Machine-learning estimates for possibly hypothetical materials (not simulated directly).

ML-r2SCAN+rVV10 predicts that Ta₂Mo₂O₁₁ in Pmmn has a shear modulus of 46.7 GPa.
ML-DFT (r2SCAN) predicts that a dilute Ni solute in Ru in P63/mmc has a heat of solution ΔH_sol from the pure element of 0.51 eV.
ML-DFT (r2SCAN) predicts that Zn₂GaAl in R3̄m has a ħω_p of 9.90 eV.
ML-r2SCAN+U and HSE06 gives Cs₄Fe₃NiF₁₂ in C2 an ε_∞ of 2.40.
ML-r2SCAN+rVV10 predicts that Y₆BAs₅ in P6₂22 has an estimated VBM–CBM gap of 0.00 eV.
ML-r2SCAN+U gives Na₂MnO₂F in P1̄ an electron effective mass m* of 3.4 m_0.
an ML model of a dielectric-dependent hybrid + SOC gives the interface of SrGeO₃ with Ba₀.₅Ca₀.₅Zr₀.₂₅Hf₀.₇₅O₃ grown on KSbO₃(001) (remark: this method failed a lab check) a valence-band edge of SrGeO₃ above that of Ba₀.₅Ca₀.₅Zr₀.₂₅Hf₀.₇₅O₃ of 0.46 eV.
ML-hybrid DFT (HSE06) gives Li₅SbS in I4₁md an estimated VBM–CBM gap of 1.84 eV.
ML-hybrid DFT (HSE06) gives the (01-1) surface of Al2Ti4O11 in P1 (from the bulk band edges) an IP of 8.25 eV.
ML-DFT (r2SCAN) predicts that FeNi₃As₄ in P4mm has a shear modulus of 53 GPa.
ML-DFT (r2SCAN) predicts that Y4Ga3Sn in Imm2 has an estimated VBM–CBM gap of 0.00 eV.
ML-DFT (r2SCAN) gives a single Zn ↔ Pt site swap in PtZn₂ in Fm3̄m (charge: 0) a ΔE for site exchange of a nearby atom pair of 1.38 eV.